Estimates, from a fitted model

# ML-estimated formation enthalpy [eV/atom]; ML-estimated volume per atom [Å³ per atom]; ML-estimated melting temperature [K]; ML-estimated Debye temperature [K]; ML-estimated total thermal conductivity [W m⁻¹ K⁻¹]
NiSb3 -0.17, 23, 947, 239, 21.3
ruthenium antimonide Ru3Sb -0.01, 15.1, 1806, 309, 17.0
Ca4MnO6 -3.0, 12.3, 2226, 553, 2.95
neodymium niobium iron oxide NdNb3FeO10 -2.9, 12.4, 1698, 450, 1.56
potassium yttrium oxide KYO2 -3.1, 15.9, 2234, 463, 6.6
Sb3Se4 -0.25, 28, 851, 176, 0.93
titanium manganese sulfide Ti0.8559Mn0.151S2 -1.4, 19.1, 1347, 343, 2.79
SmOF -4.2, 14.2, 2456, 395, 4.87